formula  space group  method  conduction-band effective mass [m₀]
MnV3H48Os8  C2/m  ML-r²SCAN+U+rVV10  8.1